Estimates from a network trained on simulations (not simulated directly):

Task: estimate the ML-r²SCAN result for ThZnTc (I-43m).
Answer: mean linear thermal expansion at 300 K 9.8 ppm/K

Task: estimate the ML-r2SCAN, quasi-harmonic to first order result for NaCsO (I4/mmm).
Answer: mean linear thermal expansion at 300 K by r2SCAN 29.9 10⁻⁶/K

Task: estimate the ML-r2SCAN, quasi-harmonic to first order result for CaPoNb₂O₈ (C2, monoclinic).
Answer: mean linear thermal expansion at 300 K by r2SCAN 11.3 10⁻⁶/K

Task: estimate the ML-r2SCAN, quasi-harmonic to first order result for FeSi3 (Pm-3m).
Answer: mean linear thermal expansion at 300 K by r2SCAN 11.0 10⁻⁶/K

Task: estimate the ML-r²SCAN result for CrMn₂B₆ (chromium manganese boride) (Immm, orthorhombic).
Answer: mean linear thermal expansion at 300 K 6.5 ppm/K

Q: What does ML-r²SCAN give for Ca₆FeCrN₆ (calcium iron chromium nitride) (P6̄, hexagonal)?
A: The mean linear thermal expansion at 300 K is 10.8 ppm/K.

Task: estimate the ML-r2SCAN+rVV10 result for In₇AlP₈ (indium aluminum phosphide) (F4̄3m, cubic).
Answer: mean linear thermal expansion at 300 K 4.5 ppm/K

Q: What does ML-r2SCAN, quasi-harmonic to first order give for ScGaGe2 (P3m1)?
A: The mean linear thermal expansion at 300 K by r2SCAN is 13.0 10⁻⁶/K.

Task: estimate the ML-r2SCAN+rVV10 result for GaAlSb₂ (gallium aluminum antimonide) (I4̄2d, tetragonal).
Answer: mean linear thermal expansion at 300 K 5.4 ppm/K

Task: estimate the ML-r2SCAN+U result for HfV₁₁O₃₀ (hafnium vanadium oxide) (Pm, monoclinic).
Answer: mean linear thermal expansion at 300 K 9.5 ppm/K

Task: estimate the ML-r²SCAN result for MgBaK₃IF₁₄ (P6₃/mmc, hexagonal).
Answer: mean linear thermal expansion at 300 K 30.6 ppm/K

Q: What does ML-r2SCAN, quasi-harmonic to first order give for PbCdO₃ (lead cadmium oxide) (R3c, rhombohedral)?
A: The mean linear thermal expansion at 300 K by r2SCAN is 8.0 10⁻⁶/K.

Task: estimate the ML-r2SCAN+rVV10 result for GaTe (gallium telluride) (P6₃/mmc, hexagonal).
Answer: mean linear thermal expansion at 300 K 10.2 ppm/K

Task: estimate the ML-r²SCAN result for Ba₂SiP₄ (Pm, monoclinic).
Answer: mean linear thermal expansion at 300 K 13.0 ppm/K

Task: estimate the ML-r2SCAN, quasi-harmonic to first order result for ZnAl₂S₄ (zinc aluminum sulfide) (Pc, monoclinic).
Answer: mean linear thermal expansion at 300 K by r2SCAN 7.5 10⁻⁶/K

Task: estimate the ML-r²SCAN result for CrZr₃N₆ (chromium zirconium nitride) (Cmc2₁, orthorhombic).
Answer: mean linear thermal expansion at 300 K 7.2 ppm/K